ML-r2SCAN predicts that AlGa3Bi2O9 (aluminum gallium bismuth oxide) [Pmc21, no. 26] has a r2SCAN-calculated ε_inf of 4.5. ML-HSE06 gives Sc4Hf3O12 (scandium hafnium oxide) [C2/c, no. 15] an ion-clamped dielectric constant of 4.2. ML-HSE06 predicts that Y3InS6 (yttrium indium sulfide) [Cmc21, no. 36] has an ion-clamped dielectric constant of 5.8. ML-r2SCAN and HSE06 gives Li2AgPO4 [P212121, no. 19] an ion-clamped dielectric constant of 2.8. ML-r2SCAN predicts that Sr(PF6)F [P-1, no. 2] has an ion-clamped dielectric constant of 2.0. ML-HSE06 gives Bi4TeSe2S19 [C2/m] an ion-clamped dielectric constant of 8. ML-r2SCAN gives TiP3N6 [P21212, no. 18] an ion-clamped dielectric constant of 5.6. ML-r2SCAN predicts that Sc8I3BrF20 [Cmmm, no. 65] has an ion-clamped dielectric constant of 3.0. ML-r2SCAN predicts that LaDyO3 (lanthanum dysprosium oxide) [Pnma, no. 62] has a r2SCAN-calculated ε_inf of 4.3. ML-r2SCAN predicts that ZnGa2Se4 [P-42m] has an ion-clamped dielectric constant of 6.8. ML-r2SCAN gives Cs2CoO3 [Cmce] a r2SCAN-calculated ε_inf of 4.0. ML-HSE06 predicts that BaTiSi3O9 [P21, no. 4] has an ion-clamped dielectric constant of 3.0. ML-r2SCAN predicts that Ag2MgSnS4 [I-4] has an ion-clamped dielectric constant of 5.9. ML-r2SCAN predicts that LuKO2 (lutetium potassium oxide) [R-3m, no. 166] has an ion-clamped dielectric constant of 3.4. ML-r2SCAN gives SrHg2S3 (strontium mercury sulfide) [P31, no. 144] a r2SCAN-calculated ε_inf of 6.2. ML-HSEsol predicts that ordered MgSrTe0.5Se1.5 [C2, no. 5] has an ion-clamped dielectric constant of 4.7.